# Approximate values from a learned model for possibly hypothetical materials (not simulated directly)

Crystal	Space group	Theory	Remark	Result
La4PN2Te2	C2/m	ML-DFT-r2SCAN	-	ε_elec from r2SCAN 9.3
Ag3AuO2	R-3m	ML-DFT-r2SCAN	-	hole effective mass m_h* 1.03 m_0
Nb6C5/α-Ga2O3 (0001) interface	-	ML-r2SCAN with HSE06 band edges	this method failed a lab check	E_c − E_F at the interface 0.42 eV
(Ga,Tl)O_x-inserted amorphous SiO2/HfO2 (inserted cations: 75% Ga, 25% Tl)	-	ML-DFT-r2SCAN	a learned potential made the glass; this method failed a lab check; the HfO2 is largely crystalline	gate threshold voltage shift -0.350 V
a-Fe64Y36 (at.%)	-	ML-DFT-r2SCAN	a learned potential made the glass; the modulus is about 15% above a fully relaxed glass's	Young's modulus E 65 GPa
dicalcium plumbide	Pnma	ML-DFT-r2SCAN	-	bulk resistivity at room temperature 91 micro-ohm cm
(10-2) Si2(CN2)N2 surface	P21	ML-r2SCAN+rVV10	-	IP 6.60 eV
Y3Ge5/CdZnTe2 (001) interface	-	ML-DFT-r2SCAN	-	interface energy per unit area -0.25 J/m²